Q: What does ML-DFT (r2SCAN) give for the Bi7O28Si8Ta (-211) surface (P1, #1)?
A: The ionization potential is 4.3 eV.

Task: estimate the ML-r2SCAN+rVV10 result for the La2Pd2S5 (100) surface (Cmcm, #63).
Answer: ionization potential 5.2 eV

Q: What does ML-DFT (r2SCAN) give for the O6Si2Te (10-11) surface (P-31m, #162)?
A: The ionization potential is 6.4 eV.

Q: What does ML-DFT (r2SCAN) give for the InSbSnZn (001) surface (P212121, #19)?
A: The ionization potential is 4.6 eV.

Q: What does ML-r2SCAN+U give for the CoF6Mg2 (21-31) surface (R3, #146)?
A: The ionization potential is 6.9 eV.

Task: estimate the ML-DFT (r2SCAN) result for the (112) surface of SbYGeS4 (I-4).
Answer: ionization potential 5.5 eV

Task: estimate the ML-DFT (r2SCAN) result for the Na4Ni5O10 (2-21) surface (P-1, #2).
Answer: ionization potential 4.4 eV

Q: What does ML-r2SCAN+rVV10 give for the O5TaV (010) surface (C2/c, #15)?
A: The ionization potential is 8.4 eV.

Q: What does ML-DFT (r2SCAN) give for the (0001) surface of BiMg2ZrO6 (R3)?
A: The ionization potential is 5.0 eV.

Task: estimate the ML-DFT (r2SCAN) result for the CsH6NaO6Pb (001) surface (C2/m, #12).
Answer: ionization potential 5.5 eV

Q: What does ML-r2SCAN+rVV10 give for the Ag2MgSe2 (011) surface (P21/c, #14)?
A: The ionization potential is 5.5 eV.

Task: estimate the ML-DFT (r2SCAN) result for the dipotassium disulfide (110) surface (I4/mcm, #140).
Answer: ionization potential 3.0 eV

Q: What does ML-DFT (r2SCAN) give for the C9H8Cl2O (100) surface (P21/c, #14)?
A: The ionization potential is 5.4 eV.

Task: estimate the ML-r2SCAN+rVV10 result for the Ba2Sn3SrTe6 (21-30) surface (P-3m1, #164).
Answer: ionization potential 4.2 eV

Q: What does ML-DFT (r2SCAN) give for the B10CSi3 (010) surface (Cm, #8)?
A: The ionization potential is 5.1 eV.

Q: What does ML-r2SCAN+rVV10 give for the Al2MgSe4 (113) surface (P-42m, #111)?
A: The ionization potential is 6.1 eV.